Surrogate-model predictions

| Formula | Method | Remark | Result |
|---|---|---|---|
| cadmium tin arsenide (110)/sodium bromide (100) | ML-estimated r2SCAN+rVV10 | - | work of separation per unit area 0.27 J/m² |
| LaZn5(0001)/germanium(111) | ML-estimated r2SCAN+rVV10 | this method failed a lab check: work of separation | work of separation per unit area 2.01 J/m² |
| vanadium diboride (10-12)/Cu2ZnGeTe4(001) | ML-estimated r2SCAN+rVV10 | this method failed a lab check: work of separation | work of separation per unit area 2.27 J/m² |
| AuSn(0001)/sodium fluoride (100) | ML-estimated r2SCAN+rVV10 | this method failed a lab check: work of separation | work of separation per unit area 0.26 J/m² |
| interface between CuPd(110) and magnesium titanate (10−14) | ML-estimated r2SCAN+rVV10 | this method failed a lab check: a work of adhesion's change between two substrates | interface separation energy 1.1 J/m² |
| interface between lead(111) and Si-terminated trimolybdenum silicide (110) | ML-estimated r2SCAN+rVV10 | this method has passed no lab check, and failed one on pairs that react | interface separation energy 1.28 J/m² |
| tellurium(10-10)/silver aluminum sulfide (101) | ML-estimated r2SCAN+rVV10 | - | work of separation per unit area 0.45 J/m² |
| Ru4Si3(001)/YPt2(110) | ML-estimated r2SCAN+rVV10 | - | work of separation per unit area 4.15 J/m² |
| LaPb3(110)/cubic strontium zirconate (110) | ML-estimated r2SCAN+rVV10 | this method failed a lab check: work of separation | work of separation per unit area 1.13 J/m² |
| aluminum(100)/VIr3(111) | ML-estimated r2SCAN+rVV10 | - | work of separation per unit area 4.56 J/m² |
| InGaSb2(100) [zincblende (110)]/Ca4As2O(001) | ML-estimated r2SCAN+rVV10 | - | work of separation per unit area 0.59 J/m² |
| cesium(111)/molybdenum(110) | ML-estimated r2SCAN+rVV10 | - | work of separation per unit area 0.77 J/m² |